All results below come from a machine-learned surrogate that estimates what the named method would give; none is a calculation or measurement. Some random noise has been added.

Note that the ML-predicted HSE06 pair binding energy for the nearest-neighbour pair of a single P atom replacing Ti and the O monovacancy in TiO2 (I41/amd) (remark: all defects neutral) is -0.1 eV.
The ML-predicted HSE06 prediction for the neutral complex binding energy of a single Na atom replacing Al adjacent to the C interstitial in θ-Al2O3 is 3.96 eV.
Based on ML-predicted HSE06, the pair binding energy (energy of the isolated neutral defects minus that of the neutral pair) for monolayer MoSe2 containing a single C adatom and a single N adatom as nearest neighbours is estimated at 1.80 eV.
What does ML-predicted HSE06 give for the binding energy (cost of moving the two defects far apart, all species neutral) of the 1NN complex of Sb on the N sublattice with the S interstitial in AlN? 1.4 eV.
In the case of the nearest-neighbour pair of one H atom in an interstitial position and Sb on the O sublattice in fluorite CeO2, the neutral-state binding energy from ML-predicted HSE06 is 1.53 eV.
Based on ML-predicted HSE06, the binding energy (cost of moving the two defects far apart, all species neutral) for the vanadium adatom with one Mo atom adsorbed on the sheet as its nearest neighbour in monolayer WSe2 is estimated at 2.3 eV.
For the O monovacancy directly beside a single Na atom replacing Hf in HfZrO4, ML-predicted HSE06 gives the pair binding energy (neutral charge states, negative if unbound) as 7.4 eV.
If you need the binding energy (separated minus paired, all defects neutral) for B at a site normally held by Sn with the Be_Sn substitutional defect as its nearest neighbour in rutile SnO2, ML-predicted HSE06 gives 0.5 eV.
The short answer is that the ML-predicted HSE06 neutral-state binding energy for the nearest-neighbour pair of an interstitial Cl atom and the F_i defect in SiC (P63mc) is about 1.7 eV.
With exchange and correlation described by ML-predicted HSE06, the neutral-pair binding energy for a single Si atom replacing Zn directly beside the As_Zn substitutional defect in zinc-blende ZnSe is about 1.0 eV.
